# A fitted model's guesses for possibly hypothetical materials (not first-principles results)

We ran ML-r2SCAN meta-GGA on Sc₂Mg₂Co (I4/mmm) and found that its plasma frequency is 3.94 eV.
We ran ML-r2SCAN meta-GGA on WIr₂Pt (Ama2) and found that its plasma frequency is 3.31 eV.
We ran ML-r2SCAN meta-GGA on Ti₄AgAu (P4/mmm) and found that its plasma frequency is 3.38 eV.
We ran ML-r2SCAN+rVV10, from the Fermi surface on InZnTe₂ (R3̄m) and found that its mean plasma frequency is 4.73 eV.
When FeAlGe2 (P4/mmm) is calculated with ML-r2SCAN meta-GGA, the plasma frequency is 5.32 eV.
We ran ML-r2SCAN meta-GGA on LaLuGa₈Co₂ (P3̄m1) and found that its plasma frequency is 3.50 eV.
We ran ML-r2SCAN meta-GGA on BaSrNi (C2/m) and found that its plasma frequency is 2.07 eV.
We ran ML-r2SCAN meta-GGA on CaAlIn₃Co₆ (Pca2₁) and found that its plasma frequency is 2.46 eV.
We ran ML-r2SCAN meta-GGA on Ti2SbC (P63/mmc) and found that its plasma frequency is 5.05 eV.
We ran ML-r2SCAN meta-GGA on CuAg₂Zn (P4mm) and found that its plasma frequency is 8.56 eV.
When SrCa7Y8Ga8Pd7Pt (Cm) is calculated with ML-r2SCAN meta-GGA, the plasma frequency is 2.17 eV.
We ran ML-r2SCAN meta-GGA on LaMg₄In₂ (Pnnm) and found that its plasma frequency is 3.23 eV.